Machine-learning estimates, not calculations

ML-predicted r²SCAN+rVV10 gives ruthenium diboride (210) covered by tantalum(110) (remark: this method has passed no lab check, and failed one on pairs that react) a work of interfacial separation per unit area of 5.04 J/m^2.
ML-predicted r²SCAN+rVV10 predicts that the cubic LaPd3(111)/rhombohedral Pt2Te3(0001) interface has an interface separation energy of 1.48 J/m^2.
ML-predicted r²SCAN+rVV10 predicts that the tetragonal titanium trialuminide (001)/trigonal CaCd2As2(0001) interface (remark: this method failed a lab check: work of separation) has an interface separation energy of 1.66 J/m^2.
ML-predicted r²SCAN+rVV10 gives R-3m CuRhO2(10-14) on Fm-3m KBr(110) an interface separation energy of 0.52 J/m^2.
ML-predicted r²SCAN+rVV10 predicts that the cubic nickel(111)/tetragonal barium hydride chloride (001) interface (remark: this method failed a lab check: work of separation) has an interface separation energy of 0.57 J/m^2.
ML-predicted r²SCAN+rVV10 gives layered boron nitride-type boron nitride (0001) covered by CuZn(110) (remark: this method failed its lab check) a work of interfacial separation per unit area of 0.37 J/m^2.
ML-predicted r²SCAN+rVV10 predicts that the hexagonal osmium(10-10)/cubic aluminum(100) interface has an interface separation energy of 4.57 J/m^2.
ML-predicted r²SCAN+rVV10 gives the cubic trichromium silicide (100)/cubic cobalt disilicide (110) interface an interface separation energy of 3.91 J/m^2.
ML-predicted r²SCAN+rVV10 gives P6/mmm LaZn5(0001) on P-3m1 CaZn2P2(0001) (remark: this method failed a lab check: work of separation) an interface separation energy of 1.36 J/m^2.
ML-predicted r²SCAN+rVV10 gives the cubic scandium antimonide (100)/orthorhombic bismuth indate (110) interface (remark: this method failed a lab check: work of separation) an interface separation energy of 0.99 J/m^2.
ML-predicted r²SCAN+rVV10 gives niobium monoboride (010) covered by strontium(111) (remark: this method has passed no lab check, and failed one on pairs that react) a work of interfacial separation per unit area of 1.66 J/m^2.
ML-predicted r²SCAN+rVV10 gives I41/amd Sn(100) on P-62m SrP(10-10) (remark: this method failed a lab check: work of separation) an interface separation energy of 1.19 J/m^2.
ML-predicted r²SCAN+rVV10 gives the tetragonal indium(101)/rhombohedral RbSmO2(10-14) interface (remark: this method failed a lab check: work of separation) an interface separation energy of 0.54 J/m^2.
ML-predicted r²SCAN+rVV10 gives Im-3m Na(111) on Pm-3m ScAl3(110) an interface separation energy of 0.92 J/m^2.
ML-predicted r²SCAN+rVV10 gives the cubic scandium arsenide (100)/orthorhombic titanium monosilicide (001) interface an interface separation energy of 1.33 J/m^2.
ML-predicted r²SCAN+rVV10 predicts that the cubic SrMg(110)/orthorhombic dinickel germanide (001) interface has an interface separation energy of 2.63 J/m^2.
ML-predicted r²SCAN+rVV10 predicts that the tetragonal silver pertechnetate (001)/orthorhombic cadmium diphosphide (100) interface has an interface separation energy of 0.68 J/m^2.
ML-predicted r²SCAN+rVV10 predicts that gallium phosphate (01−12) covered by ruthenium(0001) (remark: this method failed a lab check: a work of adhesion's change between two substrates) has a work of interfacial separation per unit area of 1.3 J/m^2.
ML-predicted r²SCAN+rVV10 gives the hexagonal Hf5Al3N(10-10)/hexagonal CaIn2P2(10-10) interface (remark: this method failed a lab check: work of separation) an interface separation energy of 1.19 J/m^2.
ML-predicted r²SCAN+rVV10 predicts that C2/m TaAs2(20-1) on Pm-3m Ba3SnO(111) has an interface separation energy of 1.95 J/m^2.
ML-predicted r²SCAN+rVV10 gives the monoclinic Ni3Sn4(001)/hexagonal magnesium(0001) interface an interface separation energy of 1.62 J/m^2.
ML-predicted r²SCAN+rVV10 predicts that the cubic YRh2(100)/tetragonal zirconia(100) interface (remark: this method failed a lab check: work of separation) has an interface separation energy of 2.19 J/m^2.
ML-predicted r²SCAN+rVV10 gives the orthorhombic tantalum monoboride (010)/orthorhombic cobalt monoboride (110) interface an interface separation energy of 5.53 J/m^2.
ML-predicted r²SCAN+rVV10 predicts that the orthorhombic SRO(010)/orthorhombic platinum monogermanide (011) interface has an interface separation energy of 1.68 J/m^2.
ML-predicted r²SCAN+rVV10 gives the cubic aluminum(100)/rhombohedral Zr3O(10-11) interface an interface separation energy of 2.92 J/m^2.
ML-predicted r²SCAN+rVV10 gives Pnma NiGe(001) on Fm-3m Co2MnGe(100) an interface separation energy of 3.58 J/m^2.
ML-predicted r²SCAN+rVV10 predicts that the monoclinic hafnium tritelluride (001)/tetragonal Ti5Se4(100) interface has an interface separation energy of 0.42 J/m^2.
ML-predicted r²SCAN+rVV10 predicts that the hexagonal dysprosium(10-10)/rhombohedral SrSn2As2(0001) interface has an interface separation energy of 1.88 J/m^2.
ML-predicted r²SCAN+rVV10 gives the orthorhombic cesium lead bromide (010)/cubic sodium chloride (110) interface an interface separation energy of 0.43 J/m^2.
ML-predicted r²SCAN+rVV10 predicts that Pnma NdScO3(101) on Pnma CsPbBr3(010) has an interface separation energy of 1.07 J/m^2.
ML-predicted r²SCAN+rVV10 predicts that the cubic PdCu3(100)/cubic gold(100) interface has an interface separation energy of 3.2 J/m^2.
ML-predicted r²SCAN+rVV10 predicts that the hexagonal AlTi4N3(0001)/rhombohedral boron suboxide (10-11) interface (remark: this method failed a lab check: work of separation) has an interface separation energy of 5.31 J/m^2.